FeGaGe2 (211) surface (space group P42/mnm, tetragonal) by an ML model of the study of adsorption in HSE06 (starting from r²SCAN's structures) -> ΔE_O* (HSE06) -0.07 eV
Na16Cu5Pd11 (space group I-43m, cubic) by ML-r2SCAN meta-GGA -> bulk modulus K 45.4 GPa